Machine-learning estimates, not calculations

crystal  method  remark  interfacial work of separation [J/m2]
Li(110)–KTaO<sub>3</sub>(110) interface  ML-estimated r2SCAN+rVV10  this method failed a lab check: a work of adhesion's change between two substrates  1.4
tetragonal NbAs(001)/hexagonal Nb<sub>3</sub>Se<sub>4</sub>(11-20)  ML-estimated r2SCAN+rVV10  -  2.3
hexagonal Nb<sub>2</sub>AlC(0001)/cubic PbTiO<sub>3</sub>(100)  ML-estimated r2SCAN+rVV10  this method failed a lab check: work of separation  3.3
hexagonal WSe<sub>2</sub>(0001)/tetragonal SnO<sub>2</sub>(101)  ML-estimated r2SCAN+rVV10  -  0.4
hexagonal BaAg<sub>5</sub>(10-10)/hexagonal WC(10-11)  ML-estimated r2SCAN+rVV10  -  2.2
β-YSF(0001)/zinc-blende BeTe(111)B  ML-estimated r2SCAN+rVV10  -  1.1
anti-ThCr2Si2-type Gd<sub>2</sub>BiO<sub>2</sub>(101)/orthorhombic Pt<sub>3</sub>Ge<sub>2</sub>(100)  ML-estimated r2SCAN+rVV10  -  1.9
Al(111) on ZnO(10−10) (wurtzite structure)  ML-estimated r2SCAN+rVV10  this method failed a lab check: a work of adhesion's change between two substrates  1.6
cubic CsPbBr<sub>3</sub>(100)/cubic PbS(100)  ML-estimated r2SCAN+rVV10  -  0.5
cubic Ni<sub>3</sub>Ge(100)/β-W(100)  ML-estimated r2SCAN+rVV10  -  6.4
B2 HoRh(111)/cubic YPt<sub>3</sub>(100)  ML-estimated r2SCAN+rVV10  -  4
P63mc MoN(10-10) on Cmme Pb2OClF(010)  ML-estimated r2SCAN+rVV10  this method failed a lab check: work of separation  1.1
rock-salt ThP(100)/half-Heusler VFeSb(100)  ML-estimated r2SCAN+rVV10  this method failed a lab check: work of separation  2.7
hexagonal CaAgP(10-10)/wurtzite CuI(10-10)  ML-estimated r2SCAN+rVV10  -  1.2
In(101)–C54-type TiSi<sub>2</sub>(001) interface  ML-estimated r2SCAN+rVV10  this method has passed no lab check, and failed one on pairs that react  1.7
Pm-3m TmTl(111) on P-31c Ti6O(10-10)  ML-estimated r2SCAN+rVV10  -  3